## CaSe(100) [Fm-3m] deposited on AlAsO4(01-12) [P3121]
ML-r2SCAN+rVV10 results
shortest distance across: 2.18 Å

## Bi2In4S9(001) [P21/m] deposited on CaSnO3(0001) [R-3]
ML-r2SCAN+rVV10 results
shortest distance across: 2.27 Å

## NbAs(001) [I41md] deposited on Ag3PSe4(110) [Pmn21]
ML-r2SCAN+rVV10 results
shortest distance across: 2.51 Å

## TiAlN2(110) [P4/mmm] [rock salt (100)] deposited on CaCd2Sb2(10-11) [P-3m1]
ML-r2SCAN+rVV10 results
shortest distance across: 2.46 Å

## Li2O(111) [Fm-3m] deposited on GeTe(11-20) [R3m]
ML-r2SCAN+rVV10 results
shortest distance across: 2.78 Å

## CaMg2As2(0001) [P-3m1] deposited on NdRhO3(100) [Pnma]
ML-r2SCAN+rVV10 results
shortest distance across: 1.93 Å

## P42/mnm TiO2(110) on Pnma GeSe(100)
ML-r2SCAN+rVV10 results
shortest distance across: 2.49 Å

## Pnma BeAl2O4(010) on P21/c HfO2(111)
ML-r2SCAN+rVV10 results
shortest distance across: 1.69 Å

## P4/mmm TaRu(101) on P63/mmc BN(0001)
ML-r2SCAN+rVV10 results
shortest distance across: 2.37 Å

## CdCl2(0001) [R-3m] deposited on Ca2SnO4(010) [Pbam]
ML-r2SCAN+rVV10 results
shortest distance across: 2.91 Å

## Ra(110) [Im-3m] deposited on TiN(100) [Fm-3m]
ML-r2SCAN+rVV10 results
shortest distance across: 2.91 Å

## Co2FeAl(110) [Fm-3m] deposited on Cu(111) [Fm-3m], fit 2
ML-r2SCAN+rVV10 results
shortest distance across: 2.38 Å

## InGaAs2(100) [P-4m2] [zincblende (110)] deposited on SiGe2As4(111) [Pn-3m]
ML-r2SCAN+rVV10 results
shortest distance across: 2.40 Å

## NbN(10-10) [P-6m2] deposited on Rh(111) [Fm-3m], fit 2
ML-r2SCAN+rVV10 results
shortest distance across: 2.05 Å

## ZnTe(111)B [F-43m] deposited on ZnTe(110) [F-43m]
ML-r2SCAN+rVV10 results
shortest distance across: 2.51 Å

## VRh3(110) [Pm-3m] deposited on CuI(110) [F-43m]
ML-r2SCAN+rVV10 results
shortest distance across: 2.49 Å